Surrogate-model predictions

At the surrogate r2SCAN+rVV10 level, an I4̄2d CuPN₂(100)/R3̄m Sr₂NI(101̄4) stack shows a work of separation of 2.27 J/m².
At the surrogate r2SCAN+rVV10 level, a P6/mmm YGa₂(0001)/P6₃/mmc LiO(101̄0) stack (remark: this method failed a lab check: work of separation) shows a work of separation of 5.38 J/m².
At the surrogate r2SCAN+rVV10 level, P63/mmc NiSb(10-11) on P42/mnm GeO2(110) (remark: this method failed a lab check: work of separation) shows a work of separation of 1.14 J/m².
At the surrogate r2SCAN+rVV10 level, Cd(0001) bonded to MoB₂(101̄4) (remark: this method has passed no lab check, and failed one on pairs that react) shows a work of separation of 1.75 J/m².